Machine-learning estimates, not calculations

According to ML-estimated HSE06, the Bi-on-Ge substitution and Te occupying one Ge site on neighbouring sites in diamond-cubic Ge [Fd-3m] has a fixed-charge binding energy for Bi_Ge(+1) + Te_Ge(+2) + 2 e⁻ → Bi_Ge–Te_Ge(+1) of 0.33 eV.

At the surrogate HSE06 level, a complex of Ge at a Mg site and a N atom occupying an O site in periclase (MgO) shows a binding energy (positive if they attract) (Ge_Mg(+2) + N_O(0) → Ge_Mg–N_O(+2)) of 0.6 eV.

According to estimated HSE06, the F interstitial directly beside a single Zr atom replacing Ga in wurtzite GaN [P63mc] has a binding energy with the Fermi level at mid-gap of 1.04 eV.

According to ML-estimated HSE06, the Hf_Al-K_i complex in α-Al2O3 [R-3c] has a binding energy of the complex formed via Hf_Al(-2) + K_i(+1) → Hf_Al–K_i(-1) of 1.85 eV.

According to surrogate HSE06, a complex of Ba replacing a Zr atom and a Cr interstitial in monoclinic ZrO2 has a binding energy (attraction positive) for Ba_Zr(-2) + Cr_i(-1) → Ba_Zr–Cr_i(-3) of 0.01 eV.

According to ML-estimated HSE06, a Ta atom occupying a Zn site next to W on the Zn site in zinc-blende ZnS has an energy lowering upon pairing, Ta_Zn(0) + W_Zn(0) → Ta_Zn–W_Zn(0) of 0.65 eV.

According to ML-HSE06, the Re_Hf-W_Hf complex in m-HfO2 has a binding energy evaluated at the conduction band's bottom of -0.3 eV.

At the ML-estimated HSE06 level, a Re_Si substitution paired with Se substituting for Ge in zinc-blende SiGe [F-43m] (an ordered alloy) shows a binding energy for Re_Si(0) + Se_Ge(0) → Re_Si–Se_Ge(0) of 1.25 eV.